Properties predicted by machine learning for materials that may not exist

| crystal | symmetry | case | method | remark | result |
|---|---|---|---|---|---|
| CsHgF₃(100) slab | I4/mcm | from the bulk band edges | ML-r²SCAN | - | ionization potential 6.43 eV |
| zinc on hafnium oxide | - | - | ML-r²SCAN | a learned potential made the glass; this method failed a lab check | Φm,eff 3.85 eV |